Every entry in this file is a machine-learned estimate of what the listed functional would return, not a calculated or measured result. Some random noise has been added.

In the case of interstitial Mn next to interstitial Ru in diamond-cubic Ge (Fd-3m), the Eb (positive means attraction) for neutral pair from neutral constituents from estimated HSE is about 1.4 eV.
For a substitutional vanadium dopant paired with an interstitial Mn atom in diamond-cubic Ge, estimated HSE gives the binding energy (positive if they attract) (between neutral defects) as 1.7 eV.
We report the estimated HSE attachment energy (one extra neutral interstitial joining a neutral cluster, positive if bound) for the complex formed when Na at an interstitial site joins a single Bi4V defect in Ge as about 0.4 eV.
Property: complex binding energy (energy released on pairing) for neutral pair from neutral constituents; system: a defect pair of an arsenic-on-tellurium substitution and a chlorine-on-tellurium substitution in cubic TeZn; estimated HSE value: 1.45 eV.
The estimated HSE data give the Eb for neutral defects (positive = bound) for C on Si's site next to interstitial Ru in diamond cubic Si (Fd-3m) as 0.45 eV.
For reference, the estimated r²SCAN segregation energy (final minus initial energy as the dopant leaves the semiconductor interior for the best interface site) for one Ni atom in an interstitial position sitting between the Nb film and the Ge (111) surface (remark: an idealized interface) is -2.38 eV.
For a vacancy whose nearest neighbours include two Al and one N in silicon (remark: all defects neutral), the estimated HSE total vacancy-dopant binding energy is 4.82 eV.
Entry for the S_i defect at the boundary between Ge (100) and a film of Ni$_{3}$Ge (Cu3Au type) (remark: an idealized interface): estimated r²SCAN segregation energy (dopant energy at the best interface site minus that inside the semiconductor) = -2.0 eV.
The estimated HSE prediction for the binding energy (positive if they attract) (between neutral defects) of the O–O complex (O_i–O_Se) in 2H-tungsten diselenide is about -0.7 eV.
The sequential binding energy (energy with which the preformed neutral cluster holds one further neutral interstitial) for the complex formed when an interstitial H atom joins a vacancy decorated with two Sn on adjacent substitutional sites in diamond-cubic Ge (Fd-3m), according to estimated HSE, is 1.5 eV.
Note that the estimated HSE binding energy Eb (energy cost of separating the pair) for neutral pair from neutral constituents for S on As's site next to interstitial Ta in cubic BAs (F-43m) is 0.9 eV.
With estimated r²SCAN, the relaxed separation energy per unit area for the interface between Al (001) and Mg-terminated KMgF$_{3}$ (001) (cubic perovskite type) containing a sheet density of 6.4e14 Mn atoms per cm² (remark: not checked against measurements) is 0.7 J m⁻².
In this work, the segregation energy (best interface site versus semiconductor bulk, negative values favour pile-up) for Be occupying one Si site at an interface site in the Y (hcp)/Si (100) stack (remark: an idealized interface) at the estimated r²SCAN level is -2.1 eV.
When manganese in an interstitial position neighboring scandium in an interstitial position in beta-Ga2O3 (C2/m, no. 12) is treated with estimated HSE, the association energy (energy cost of separating the pair) for neutral pair from neutral constituents is about 0.6 eV.
In the estimated HSE description of Sb on O's site next to interstitial Au in rutile TiO2 (P42/mnm), the pairing energy (> 0 is attractive) for neutral defects is 0.5 eV.
If you need the relaxed separation energy per unit area for Ru (0001) in contact with HfO$_{2}$ (001) (tetragonal zirconia structure) across an interface containing 1.0e15 atoms/cm² of F (remark: this method failed a lab check: a work of adhesion's change between two substrates), estimated r2SCAN+rVV10 gives 1.5 J m⁻².
